# Estimates from a network trained on simulations for materials that may not exist

Formula	Space group	Case	Theory	Remark	Result
SnGeSiO6	No. 149	(0001) surface	ML-r²SCAN	-	surface energy 1.73 J/m²
Tc8RhSi	No. 38	(010) surface	ML-r²SCAN	-	work function 4.72 eV
ZnAl5	P6/mmm	(0001) surface	ML-r2SCAN+rVV10	-	surface energy 0.92 J/m²
Sr3W2O9	C2/c	W vacancy	ML-HSE	further charges may be stable	transition level above valence band (0/-1) 1.87 eV
Na2ZrI6	No. 148	(0001) surface	ML-r2SCAN+rVV10	-	ionization energy 6.65 eV
Zr2MoRu	No. 225	(211) surface	ML-r²SCAN	-	surface energy 2.32 J/m²
In0.3125Al0.25Ga0.4375As/In0.6875Al0.3125As0.625P0.375 grown on In0.375Al0.625As(001)	-	-	ML-HSE06 + spin-orbit coupling	this method failed a lab check	hole barrier from the first layer into the second 0.16 eV
MoIr2S4	No. 227	-	ML-r2SCAN+rVV10	-	hole mass 1.31 m_e
HfTi2O6	No. 60	(110) surface	ML-r2SCAN+rVV10	-	surface energy 1.51 J/m²
Zn4SeS3	No. 160	-	ML-r2SCAN+rVV10	-	shear modulus 34.1 GPa
TlCoO2(OH)2	No. 8	-	ML-HSE	-	predicted band gap 2.43 eV
Zr3Pt	No. 223	(111) surface	ML-r²SCAN	-	work function 3.40 eV
KAgSiTe4	I-4	-	ML-HSE	-	predicted band gap 1.49 eV
NbN2	I4/mmm	(001) surface	ML-RPBE	-	adsorption energy of H by RPBE -0.34 eV
CsPtOsO6	Imma	-	ML-r²SCAN	-	formation energy -1.12 eV per atom
Hf3Fe7Co2	No. 63	-	ML-r²SCAN	-	plasma frequency 2.90 eV
TiN(001) in contact with Ti-terminated Ti2AlC(0001)	-	-	ML-r2SCAN+rVV10	this method failed a lab check	work of separation 2.97 J/m²
Sb$_{17}$P$_{11}$Hf$_{12}$Te$_{60}$ glass	-	-	ML-r²SCAN	a learned potential made the glass	static dielectric constant 31.8
ZnBeTe2	No. 160	(11-23) surface	ML-RPBE	-	adsorption energy of N by RPBE 1.40 eV
Ta0.6Al0.4O2.1 on top of InGaAs2	-	-	ML-r2SCAN with hybrid band edges	a learned potential made the glass; this method failed a lab check	electron barrier 2.46 eV
Dy2Ga13SbO24	No. 1	(01-1) surface	ML-r²SCAN	-	surface energy 0.98 J/m²
R3c LiTaO3(11-20) on Pnma LaBO3(011)	-	-	ML-r2SCAN+rVV10	this method failed a lab check	work of separation 1.32 J/m²
a-Bi0.68Ga0.28Ti0.04O1.52	-	-	ML-r²SCAN	a learned potential made the glass	static dielectric constant 22.3
LaSc0.75In0.25O3/Y0.5Bi0.5ScO3 grown on BaSnO3(001)	-	-	an ML model of a dielectric-dependent hybrid + spin-orbit coupling	this method failed a lab check	electron barrier from the first layer into the second -1.38 eV
Rb2O	No. 14	-	ML-r²SCAN	-	formation energy -1.05 eV per atom
Zn16AgHf7O32	No. 12	-	ML-r2SCANh	-	formation energy -2.33 eV per atom
monolayer PtSe2/NbS2	-	-	ML-r2SCAN+rVV10 with HSE06 band edges	this method failed a lab check	electron barrier 1.56 eV
Y4ScIn	No. 11	-	ML-GGA-PBEsol	-	predicted band gap 0.00 eV
Hf3Zr5Ti2N5	No. 139	(110) surface	ML-RPBE	-	adsorption energy of CO by RPBE -3.17 eV
GdSi/CdTe(110)	-	-	ML-r²SCAN	-	interface energy -0.16 J/m²
Cu2CdGeSe2S2	Fmm2	N on Se's site	ML-r2SCAN with HSE06 band edges	further charges may be stable	transition level above valence band (0/-1) 0.19 eV
Mg2Zn3SeS4	No. 119	Se-site N	ML-r2SCAN with HSE06 band edges	further charges may be stable	transition level above valence band (0/-1) 0.84 eV